These calculated values have been blurred a little, so none is exact

approximate HSE06 predicts that substitutional Mg on the Hf site as a nearest neighbour of an extra H atom between lattice sites in polar orthorhombic HfO2 (remark: the host may rearrange around Mg_Hf–H_i(+1)) has a thermodynamic charge transition level (+1/-1) from the valence band of 1.02 eV. approximate HSE06 gives one Zn atom in place of a host Ga atom as a nearest neighbour of Ti on the Ga sublattice in beta-Ga2O3 (C2/m) an energy of the +1/0 transition above the valence band top of 0.8 eV. approximate HSE06 gives a vacancy on the N sublattice as a nearest neighbour of the Ti_Si substitutional defect in β-Si3N4 a ε(-1/-2) referenced to the valence band edge of 3.61 eV. approximate HSE06 gives the nearest-neighbour configuration of the W-on-Hf substitution and Si at a site normally held by Hf in HfZrO4 (Pc) (an ordered alloy) a transition level above valence band (+1/0) of 3.88 eV. approximate HSE06 predicts that a nearest-neighbor pair of the F vacancy and O on the F site in CaF2 (Fm-3m) (remark: the host may rearrange around O_F–v_F(+2)) has a E(+2/+1) − E_VBM of 1.36 eV. approximate HSE06 predicts that a single O vacancy and the Mg_Cu substitutional defect on neighbouring sites in cuprite Cu2O (remark: Mg_Cu–v_O(+1) has rearranged away from the named sites; Mg_Cu–v_O(0) has rearranged away from the named sites) has an energy of the +1/0 transition above the valence band top of 1.26 eV. approximate HSE06 gives the first-neighbour pair formed by substitutional Si on the Al site and the N-on-O substitution in θ-Al2O3 a E(+1/0) − E_VBM of 1.86 eV. approximate HSE06 gives the B_Si-F_i complex in 4H-SiC (remark: B_Si–F_i can rearrange into a lower defect) a ε(0/-2) − E_V of 3.08 eV. approximate HSE06 predicts that a nearest-neighbor pair of a V_Ge vacancy and fluorine substituting for oxygen in α-quartz GeO2 (P3121) (remark: F_O–v_Ge(-3) may not be converged; F_O–v_Ge can rearrange into a lower defect) has a E(-1/-3) − E_VBM of 4.47 eV. approximate HSE06 gives Si in place of one Zr atom in monoclinic ZrO2 a ε(0/-1) referenced to the valence band edge of 4.05 eV. approximate HSE06 predicts that a nearest-neighbor pair of a Sn_Ga substitution and substitutional sulfur on the arsenic sublattice in cubic GaAs has a (+2/0) level measured from the valence band maximum of 0.73 eV. approximate HSE06 predicts that a nearest-neighbor pair of titanium in place of one indium atom and nitrogen in place of one oxygen atom in c-In2O3 (remark: N_O–Ti_In(+5) may not be converged) has a (+5/+3) level measured from the valence band maximum of 0.53 eV. approximate HSE06 predicts that the 1NN complex of the Pt_Si substitutional defect with Si at an interstitial site in diamond cubic Si (Fd-3m) (remark: Pt_Si–Si_i(+1) has rearranged away from the named sites; Pt_Si–Si_i(0) has rearranged away from the named sites) has a transition level above valence band (+1/0) of 0.07 eV. approximate HSE06 gives Ge on La's site next to Zr on La's site in A-type La2O3 (remark: the host may rearrange around Ge_La–Zr_La(+3)) a (+3/+2) level measured from the valence band maximum of 0.33 eV. approximate HSE06 predicts that N vacancy in wurtzite AlN (P63mc) has a (0/-1) level measured from the valence band maximum of 4.66 eV. approximate HSE06 predicts that one H atom in an interstitial position immediately neighbouring one H atom in an interstitial position in rutile TiO2 (P42/mnm) (remark: sensitive to the host's soft mode) has a thermodynamic charge transition level (+2/0) from the valence band of 3.49 eV.